{"formula": "K(110)/ZrSiO4(100) interface", "xc": "ML-r²SCAN+rVV10", "remark": "this method failed a lab check", "work of separation W_sep [J m⁻²]": 0.58}